Surrogate-model predictions

elemental silicon-I, complex formed by substitutional Sb and substitutional Ag by ML-estimated HSE06 hybrid DFT (remark: shallow levels aren't counted) -> charge-state transition level (0/−1) under the CBM 0.35 eV
3C-SiC (F-43m), Ge on Si's site next to Nb on C's site by ML-HSE06 hybrid DFT -> binding energy (Ge$_{Si}^{0}$ + Nb$_{C}^{+2}$ -> (Ge$_{Si}$-Nb$_{C}$)$^{+2}$, energy released on pairing) 0.11 eV
monoclinic hafnium(IV) oxide, complex formed by an O self-interstitial and Al replacing Hf by ML-predicted HSE06 hybrid DFT -> binding energy (Al$_{Hf}^{-1}$ + O$_{i}^{-2}$ -> (Al$_{Hf}$-O$_{i}$)$^{-3}$, energy released on pairing) 0.03 eV
zincblende SiGe (F-43m), complex formed by interstitial Cu and C replacing Ge, long-range-ordered alloy by surrogate HSE06 hybrid DFT -> binding energy (C$_{Ge}^{0}$ + Cu$_{i}^{0}$ -> (C$_{Ge}$-Cu$_{i}$)$^{0}$, energy released on pairing) 0.44 eV
c-boron nitride, complex formed by Sr replacing B and Al replacing B by ML-estimated HSE06 hybrid DFT (remark: shallow levels aren't counted) -> acceptor ionization energy (0/−1) 1.96 eV
hexagonal lanthanum sesquioxide (P-3m1), complex formed by Ti replacing La and Sr replacing La by ML-predicted HSE06 hybrid DFT -> binding energy (E$_{F}$ = E$_{v}$ + E$_{g}$/2, energy released on pairing) 0.31 eV
yttrium(III) fluoride (Pnma), B$_{i}$ migration, orthorhombic, q = +3 by ML-HSE06 hybrid DFT -> migration barrier 1.27 eV
wurtzite ZnO (P63mc), interstitial C next to interstitial Co by surrogate HSE06 hybrid DFT (remark: shallow levels aren't counted) -> charge-state transition level (+3/+2) referenced to the VBM 0.75 eV
zirconium(IV) oxide (P4$_{2}$/nmc), Ge$_{i}$ migration, tetragonal, q = +2 by ML-HSE06 hybrid DFT -> migration barrier 1.79 eV
wolfram (Im-3m), V$_{W}$-mediated Ge$_{W}$ diffusion, bcc by estimated r2SCAN meta-GGA -> migration barrier 2.17 eV
Au (Fm-3m), In migration by the vacancy mechanism, fcc, on Au's site, paired with a vacancy of Au by ML-r2SCAN meta-GGA -> migration barrier 1.1 eV
MgO (Fm-3m), Ge on Mg's site next to interstitial Mn by estimated HSE06 hybrid DFT (remark: shallow levels aren't counted) -> charge-state transition level (−1/−2) referenced to the VBM 6.06 eV
germanium-I, complex formed by interstitial Mn and substitutional Te by ML-HSE06 hybrid DFT (remark: shallow levels aren't counted) -> charge-state transition level (+2/+1) referenced to the VBM 0.43 eV
α-quartz SiO2 (P3221), Br on O's site next to Sn on Si's site by ML-HSE06 hybrid DFT (remark: shallow levels aren't counted) -> charge-state transition level (+1/0) referenced to the VBM 4.4 eV
3C-gallium monophosphide, complex formed by interstitial Be and Te replacing P by ML-estimated HSE06 hybrid DFT (remark: shallow levels aren't counted) -> charge-state transition level (+3/+1) referenced to the VBM 0.66 eV
cadmium(II) telluride (F-43m), Cr$_{i}$ migration, zinc-blende, q = +1 by ML-estimated r2SCAN meta-GGA -> migration barrier 0.45 eV
rutile germanium(IV) oxide (P4$_{2}$/mnm), complex formed by Sr replacing Ge and F replacing O by ML-HSE06 hybrid DFT (remark: shallow levels aren't counted) -> charge-state transition level (+1/0) referenced to the VBM 0.81 eV
zircon-type hafnium(IV) silicate, complex formed by Sn replacing Si and Al replacing Si by surrogate HSE06 hybrid DFT (remark: shallow levels aren't counted) -> charge-state transition level (+1/0) referenced to the VBM 0.35 eV
alpha-aluminum(III) oxide, complex formed by Y replacing Al and I replacing O by surrogate HSE06 hybrid DFT (remark: shallow levels aren't counted) -> charge-state transition level (+2/+1) referenced to the VBM 0.91 eV
zincblende indium monophosphide, complex formed by Zr replacing In and Cl replacing P by surrogate HSE06 hybrid DFT -> binding energy (Cl$_{P}^{0}$ + Zr$_{In}^{+1}$ + e⁻ -> (Cl$_{P}$-Zr$_{In}$)$^{0}$, energy released on pairing) 0.31 eV
hafnium zirconate (Pc), complex formed by La replacing Zr and Cu replacing Zr, long-range-ordered alloy by estimated HSE06 hybrid DFT -> binding energy (Cu$_{Zr}^{-3}$ + La$_{Zr}^{-1}$ -> (Cu$_{Zr}$-La$_{Zr}$)$^{-4}$, energy released on pairing) -0.1 eV
2H-moly disulfide (P6$_{3}$/mmc), complex formed by interstitial Li and Re replacing Mo by ML-estimated HSE06 hybrid DFT -> binding energy (neutral defects, energy released on pairing) -0.05 eV
beta-Si3N4 (P63/m), Hf on Si's site next to Li on Si's site by surrogate HSE06 hybrid DFT (remark: shallow levels aren't counted) -> acceptor ionization energy (0/−1) 0.83 eV
yttrium sesquioxide (Ia-3), Na$_{i}$ migration, bixbyite, q = +1 by ML-r2SCAN meta-GGA -> migration barrier 1.43 eV